Estimated by a model fitted to DFT

{"compound": "Fm-3m Cs2SnCl6(111) on P-421m BaSe3(100)", "method": "ML-predicted r²SCAN+rVV10", "interfacial work of separation [J/m2]": 0.2}
{"compound": "TiN(001) on OsO2(101) (rutile structure)", "method": "ML-predicted r²SCAN+rVV10", "remark": "this method has passed no lab check, and failed one on pairs that react", "interfacial work of separation [J/m2]": 2.6}
{"compound": "CuAl2(110) [I4/mcm]/Rb2O(111) [Fm-3m] interface", "method": "ML-predicted r²SCAN+rVV10", "remark": "this method failed a lab check: work of separation", "interfacial work of separation [J/m2]": 1.4}
{"compound": "Cu(111) on SiC(11−20) (4H structure)", "method": "ML-predicted r²SCAN+rVV10", "remark": "this method failed its lab check", "interfacial work of separation [J/m2]": 2.7}
{"compound": "Fm-3m ThGe(100) on Fd-3m Si(100)", "method": "ML-predicted r²SCAN+rVV10", "remark": "this method failed a lab check: work of separation", "interfacial work of separation [J/m2]": 1.8}
{"compound": "In(001) [I4/mmm]/ThGe(100) [Fm-3m] interface", "method": "ML-predicted r²SCAN+rVV10", "interfacial work of separation [J/m2]": 1.4}
{"compound": "Zr5Si3(0001) [P63/mcm]/HfTe2(0001) [P-3m1] interface", "method": "ML-predicted r²SCAN+rVV10", "interfacial work of separation [J/m2]": 1.6}
{"compound": "Ta3AlC2(0001) [P63/mmc]/AlN(11-20) [P63mc] interface", "method": "ML-predicted r²SCAN+rVV10", "remark": "this method failed a lab check: work of separation", "interfacial work of separation [J/m2]": 2.8}
{"compound": "TiO2(100) [P42/mnm]/ZnPtF6(12-32) [R-3] interface", "method": "ML-predicted r²SCAN+rVV10", "interfacial work of separation [J/m2]": 0.6}
{"compound": "Cu3Al(100) [Pmmn]/LiCoO2(0001) [R-3m] interface", "method": "ML-predicted r²SCAN+rVV10", "remark": "this method failed a lab check: work of separation", "interfacial work of separation [J/m2]": 0.9}
{"compound": "Pnma TiSi(001) on I41/a CaWO4(112)", "method": "ML-predicted r²SCAN+rVV10", "remark": "this method failed a lab check: work of separation", "interfacial work of separation [J/m2]": 1.2}
{"compound": "Ta2Ni(110) [I4/mcm]/Ni(100) [Fm-3m] interface", "method": "ML-predicted r²SCAN+rVV10", "interfacial work of separation [J/m2]": 5.5}
{"compound": "Y3Ge4(001) [Cmcm]/ScGe(111) [Cmcm] interface", "method": "ML-predicted r²SCAN+rVV10", "interfacial work of separation [J/m2]": 1.6}
{"compound": "ScPt3(111) [Pm-3m]/RuB2(001) [Pmmn] interface", "method": "ML-predicted r²SCAN+rVV10", "interfacial work of separation [J/m2]": 3.7}
{"compound": "Nb5Te4(110) [I4/m]/NbTe2(10-1) [C2/m] interface", "method": "ML-predicted r²SCAN+rVV10", "interfacial work of separation [J/m2]": 0.5}
{"compound": "Ca(111) in contact with FeSi-structured CoSi(001)", "method": "ML-predicted r²SCAN+rVV10", "remark": "this method has passed no lab check, and failed one on pairs that react", "interfacial work of separation [J/m2]": 2.6}
{"compound": "Tm(10-11) [P63/mmc]/Pt2Si3(0001) [P63/mmc] interface", "method": "ML-predicted r²SCAN+rVV10", "interfacial work of separation [J/m2]": 3.8}
{"compound": "Be(10-11) [P63/mmc]/Co2FeAl(110) [Fm-3m] interface", "method": "ML-predicted r²SCAN+rVV10", "interfacial work of separation [J/m2]": 4.3}
{"compound": "HfO2(100) [P42/nmc]/SrCu2O2(100) [I41/amd] interface", "method": "ML-predicted r²SCAN+rVV10", "interfacial work of separation [J/m2]": 1.3}
{"compound": "NbSb2(20-1) [C2/m]/LuRh2(100) [Fd-3m] interface", "method": "ML-predicted r²SCAN+rVV10", "interfacial work of separation [J/m2]": 2.7}
{"compound": "Cmcm TiSi2(010) on R-3m BaGeF6(11-20)", "method": "ML-predicted r²SCAN+rVV10", "remark": "this method failed a lab check: work of separation", "interfacial work of separation [J/m2]": 0.9}
{"compound": "P-3m1 NiTe2(0001) on I4/mmm MoSi2(101)", "method": "ML-predicted r²SCAN+rVV10", "interfacial work of separation [J/m2]": 1.2}
{"compound": "Cu(111) [Fm-3m]/AgScO2(11-20) [R-3m] interface", "method": "ML-predicted r²SCAN+rVV10", "remark": "this method failed a lab check: work of separation", "interfacial work of separation [J/m2]": 1.3}
{"compound": "Al(111) in contact with Ti-ended 211 MAX-structured Ti2AlN(0001)", "method": "ML-predicted r²SCAN+rVV10", "remark": "this method has passed no lab check, and failed one on pairs that react", "interfacial work of separation [J/m2]": 4}